Surrogate-model predictions

Formula & System & Theory & Binding energy (positive if they attract) (Fermi level at the host's own trapped hole's level) [eV] \\
\hline
monoclinic HfO2 & F_i defect and one La atom in place of a host Hf atom on neighbouring sites & surrogate HSE06 & 1.34 \\